Properties predicted by machine learning for possibly hypothetical materials.

## HfRu(100) (Pm-3m)/Co(100) (Fm-3m) stack
ML-r2SCAN+rVV10 results
remark: this method failed a lab check
interfacial work of separation: 4.4 J/m2

## RbHf₆Ag₂₀Sb₁₂Pd₁₄Ru₄ (Pmmm)
ML-DFT-r2SCAN results
ρ(300 K): 37 μΩ cm

## PrLaTeO₆ (P-31c), T = 300 K
ML-r2SCAN+U results
lattice thermal conductivity without isotope scattering: 4 W/m-K

## TiS₃ monolayer contacted by Al(110)
ML-r2SCAN+rVV10 with HSE06 band edges results
remark: this method failed a lab check
Schottky barrier height for electrons: 0.1 eV

## RbBaAlF₆ (P-3)
ML-r2SCAN+U results
modulus of rigidity: 22 GPa

## amorphous Hf55Ti23Zr22 oxynitride with 50% N
ML-DFT-r2SCAN results
remark: a learned potential made the glass
dielectric constant κ (static): 28

## (100)-oriented NiRh₂Ir₃ surface (C2/c)
ML-DFT-r2SCAN results
surface energy σ: 2.6 J/m2

## La₃YGa₆Pt₅Rh₂ (P-6m2)
ML-DFT-r2SCAN results
estimated energy band gap: 0.0 eV

## BaCu₂S₂(100) (Pnma)/InGaN₂(100) (Pmc2₁) [wurtzite (11-20)] interface
ML-r2SCAN+rVV10 with HSE06 band edges results
valence band discontinuity ΔEv (positive if higher in BaCu₂S₂): 0.6 eV

## phosphorus (Cmce), dilute Fe solute
ML-r2SCAN+rVV10 results
solution energy E_sol (elemental solute reference): 0.9 eV

## CuAl(001) (C2/m)/VFeSb(100) (F-43m) stack
ML-r2SCAN+rVV10 results
remark: this method failed a lab check
interfacial work of separation: 2.9 J/m2

## amorphous SiO₂/HfO₂ stack with an oxide layer whose cations are 75% dysprosium and 25% molybdenum
ML-DFT-r2SCAN results
remark: a learned potential made the glass; this method failed a lab check; the HfO2 is largely crystalline
shift in threshold voltage: -0.29 V